Estimated by a model fitted to DFT

KLaO₂(10-14) on SrO(100); ML-r2SCAN+rVV10; interfacial work of separation: 1.3 J/m2
Rh(001) on Mo2N(101) (anti-anatase structure); ML-r2SCAN+rVV10 (remark: this method has passed no lab check, and failed one on pairs that react); interfacial work of separation: 4.39 J/m2
MgWO₄(−111) (wolframite type)–V(110) interface; ML-r2SCAN+rVV10 (remark: this method failed a lab check: a work of adhesion's change between two substrates); interfacial work of separation: 2.88 J/m2
Y₄C₅(110) on Ni₂Si(100); ML-r2SCAN+rVV10; interfacial work of separation: 2.98 J/m2
TiO(201) on LaGa₂(10-12); ML-r2SCAN+rVV10; interfacial work of separation: 2.35 J/m2
TiAl₃(112) on CaAl₄O₇(110); ML-r2SCAN+rVV10 (remark: this method failed a lab check: work of separation); interfacial work of separation: 1.58 J/m2
Nb₃Te(111) on NiSi₂(111); ML-r2SCAN+rVV10; interfacial work of separation: 3.37 J/m2
Ag₂BaS₂(10-11) on KBrO₃(11-20); ML-r2SCAN+rVV10; interfacial work of separation: 0.45 J/m2
ZnSe(110) on Cu₃NbS₄(110); ML-r2SCAN+rVV10; interfacial work of separation: 0.74 J/m2
KO(110) on SrSnO₃(001); ML-r2SCAN+rVV10; interfacial work of separation: 0.87 J/m2
ZrRu(111) on cubic TaN(100); ML-r2SCAN+rVV10; interfacial work of separation: 3.37 J/m2
Au(100) on RbTbSe₂(0001); ML-r2SCAN+rVV10 (remark: this method failed a lab check: work of separation); interfacial work of separation: 0.47 J/m2
ZrOS(110) on InSb(110); ML-r2SCAN+rVV10; interfacial work of separation: 0.53 J/m2
TiGa₃(101) on SbI₃(0001); ML-r2SCAN+rVV10 (remark: this method failed a lab check: work of separation); interfacial work of separation: 0.76 J/m2
δ-NbN(100) on HfSiS(001); ML-r2SCAN+rVV10; interfacial work of separation: 1.1 J/m2
Tc(0001) on Hf₂Ge(211); ML-r2SCAN+rVV10; interfacial work of separation: 4.2 J/m2
MoB₂(10-11) on ZrSiO₄(110); ML-r2SCAN+rVV10 (remark: this method failed a lab check: work of separation); interfacial work of separation: 1.67 J/m2
Tm(10-10) on Si₂N₂O(110); ML-r2SCAN+rVV10 (remark: this method failed a lab check: work of separation); interfacial work of separation: 3.26 J/m2
V₃Sb(111) on Sc₅Ge₃(0001); ML-r2SCAN+rVV10; interfacial work of separation: 2.83 J/m2
rhombohedral InSe(0001) on Cu₂O(111); ML-r2SCAN+rVV10; interfacial work of separation: 0.53 J/m2
IrO₂(100) on ZnO(10-10); ML-r2SCAN+rVV10 (remark: this method failed a lab check: work of separation); interfacial work of separation: 1.16 J/m2
Ni₃Sn₄(100) on YZn(100); ML-r2SCAN+rVV10; interfacial work of separation: 3.36 J/m2
P4132 Ta3Al2C(110) on Pm-3m YZn(110); ML-r2SCAN+rVV10; interfacial work of separation: 3.34 J/m2
Ti₅Te₄(110) on MgTiO₃(0001); ML-r2SCAN+rVV10 (remark: this method failed a lab check: work of separation); interfacial work of separation: 0.58 J/m2